Machine-learning estimates for materials that may not exist (not calculations)

With ML-r2SCAN with HSE06 band edges, we obtain for TiN on Ge(110) (remark: this method failed a lab check) a barrier height ΦBn of 0.7 eV.